Estimates for ideal, clean interfaces

tetragonal MoO$_{2}$(101) deposited on ilmenite-type CaSnO$_{3}$(0001)
functional: ML-predicted r2SCAN+rVV10
remark: this method failed a lab check: work of separation
work of interfacial separation: 0.93 J m-2

Fm-3m ScB12(110) on R-3c InF3(10-14)
functional: ML-predicted r2SCAN+rVV10
remark: this method failed a lab check: work of separation
work of interfacial separation: 3.11 J m-2

Zn(0001) on Mo2N(100) (anti-anatase structure)
functional: ML-predicted r2SCAN+rVV10
remark: this method has passed no lab check, and failed one on pairs that react
work of separation (WoS): 2.4 J m-2

ζ-Fe2N-type W$_{2}$C(010) deposited on B2 ThTe(111)
functional: ML-predicted r2SCAN+rVV10
work of interfacial separation: 3.68 J m-2

cubic Pd$_{3}$Sn(111) deposited on rhombohedral Sb(0001)
functional: ML-predicted r2SCAN+rVV10
work of interfacial separation: 1.32 J m-2

tetragonal Pt$_{2}$Si(101) deposited on 413 MAX phase AlTi$_{4}$N$_{3}$(0001)
functional: ML-predicted r2SCAN+rVV10
work of interfacial separation: 4.54 J m-2

cubic LuRh$_{2}$(110) deposited on rhombohedral RbErO$_{2}$(10$\bar{1}$4)
functional: ML-predicted r2SCAN+rVV10
remark: this method failed a lab check: work of separation
work of interfacial separation: 1.4 J m-2

Pnma PdSi(101) on Im-3m Mo(110)
functional: ML-predicted r2SCAN+rVV10
work of interfacial separation: 3.84 J m-2

orthorhombic Sr$_{2}$Ge(001) deposited on rhombohedral NaTmS$_{2}$(10$\bar{1}$4)
functional: ML-predicted r2SCAN+rVV10
work of interfacial separation: 0.86 J m-2

Zr(0001)/Pb-ended PbTiO$_{3}$(100) interface
functional: ML-predicted r2SCAN+rVV10
remark: this method failed a lab check: a work of adhesion's change between two substrates
work of separation (WoS): 1.93 J m-2

AlB2-type YbSi$_{2}$(10$\bar{1}$1) deposited on cubic ScSe(100)
functional: ML-predicted r2SCAN+rVV10
work of interfacial separation: 1.14 J m-2

pyrite-type PtAs$_{2}$(110) deposited on chalcopyrite CuAlTe$_{2}$(110)
functional: ML-predicted r2SCAN+rVV10
work of interfacial separation: 1.31 J m-2

Pm-3n W(100) on Fm-3m Ni(111)
functional: ML-predicted r2SCAN+rVV10
work of interfacial separation: 5.05 J m-2

tetragonal Mo$_{2}$B(211) deposited on tetragonal Mo$_{2}$N(100)
functional: ML-predicted r2SCAN+rVV10
work of interfacial separation: 4.2 J m-2

P-6m2 NbN(10-11) on I4/mmm Ba2ZrO4(001)
functional: ML-predicted r2SCAN+rVV10
remark: this method failed a lab check: work of separation
work of interfacial separation: 1.1 J m-2

hexagonal MoP(0001) deposited on monoclinic Cu$_{6}$Sn$_{5}$(110)
functional: ML-predicted r2SCAN+rVV10
work of interfacial separation: 3.62 J m-2

bct In(101) deposited on full-Heusler Co$_{2}$FeSi(100)
functional: ML-predicted r2SCAN+rVV10
work of interfacial separation: 2.7 J m-2

rhombohedral CuAlO$_{2}$(01$\bar{1}$2) deposited on cubic SrO(100)
functional: ML-predicted r2SCAN+rVV10
work of interfacial separation: 0.76 J m-2

R-3m Bi(0001) on P41212 TeO2(110)
functional: ML-predicted r2SCAN+rVV10
remark: this method failed a lab check: work of separation
work of interfacial separation: 0.33 J m-2

Cmcm Nb2B3(010) on Pm-3m Sr3SnO(100)
functional: ML-predicted r2SCAN+rVV10
work of interfacial separation: 1.93 J m-2

Fd-3m PrMg2(111) on Fm-3m Li2Te(111)
functional: ML-predicted r2SCAN+rVV10
remark: this method failed a lab check: work of separation
work of interfacial separation: 0.69 J m-2

hexagonal Tb(10$\bar{1}$1) deposited on hexagonal TiB$_{2}$(0001)
functional: ML-predicted r2SCAN+rVV10
work of interfacial separation: 4.47 J m-2

L12 TmIn$_{3}$(110) deposited on hexagonal Ti(0001)
functional: ML-predicted r2SCAN+rVV10
work of interfacial separation: 2.92 J m-2

rhombohedral Bi(01$\bar{1}$2) deposited on rhombohedral ZnPtF$_{6}$(12$\bar{3}$2)
functional: ML-predicted r2SCAN+rVV10
remark: this method failed a lab check: work of separation
work of interfacial separation: 0.67 J m-2